About these data: all values are estimated by a machine-learned model of the named method and are neither calculated nor measured. Some random noise has been added.

When the complex formed when an interstitial Ru atom joins the vacancy-centred Si2V cluster in α-Ge (remark: all defects neutral) is treated with surrogate HSE06, the stepwise interstitial binding energy is 4.82 eV.
System: a vacancy whose nearest neighbours include one S and one Ga in Si-I; functional: surrogate HSE06; full dissociation energy (cost of separating the cluster into a vacancy and individual dopants, all neutral): 4.2 eV.
We consider Ti on Si's site next to interstitial Cr in diamond cubic Si (Fd-3m), for which the surrogate HSE06 pairing energy (positive means attraction) for neutral pair from neutral constituents is 1.4 eV.
Within surrogate HSE06, the binding energy (neutral pair from neutral constituents, energy cost of separating the pair) for a Fe dopant on a Si site next to a Ta interstitial defect in zinc-blende SiGe (an ordered alloy) comes to 2.72 eV.
Within the surrogate HSE06 approximation, the total vacancy-dopant binding energy for a monovacancy with three S substituted in its first shell in Ge (remark: all defects neutral) takes the value about 6.6 eV.
Q: What is the surrogate HSE06 incremental interstitial binding energy for the Hf_i defect added to a monovacancy with one S substituted in its first shell in Si-I (remark: all defects neutral)? A: 3.0 eV.
The surrogate HSE06 value of the sequential binding energy (energy with which the preformed neutral cluster holds one further neutral interstitial) for the Mo_i defect bound to the P3V cluster in diamond cubic Si (Fd-3m) is 2.5 eV.
We report the surrogate HSE06 E_b (neutral pair from neutral constituents, positive = bound) for a substitutional magnesium atom paired with a substitutional palladium atom in diamond-cubic germanium (Fd-3m) as about 1.6 eV.
The surrogate HSE06 number for the E_bind for neutral defects (> 0 is attractive) of the As_Si-Zr_i complex in zinc-blende Si0.5Ge0.5 (alloy in an ordered configuration) is 0.53 eV.
As for a substitutional tantalum impurity neighboring a substitutional lithium impurity (TaGe–LiGe) in Ge, the association energy for neutral pair from neutral constituents (positive means attraction) with surrogate HSE06 comes out at 2.5 eV.
The table lists the surrogate HSE06 association energy (energy cost of separating the pair) for neutral defects for the S–Se complex (S_Si–Se_Si) in diamond cubic Si (Fd-3m) as about 2.48 eV.
Property: association energy for neutral defects (energy cost of separating the pair); system: the (S$_\text{Ge}$ + Na$_\text{Si}$) complex in zinc blende Si$_{0.5}$Ge$_{0.5}$ (an ordered alloy); surrogate HSE06 value: 3.2 eV.
The surrogate HSE06 value of the binding energy Eb for neutral pair from neutral constituents (isolated defects minus complex) for the Be_Si-V_Ge associate in zinc-blende Si₀.₅Ge₀.₅ (long-range-ordered alloy) is 1.1 eV.
What does surrogate HSE06 give for the E_bind (positive = bound) for neutral defects of interstitial Pd next to interstitial Ta in zinc-blende SiGe (F-43m, an ordered alloy)? 0.93 eV.
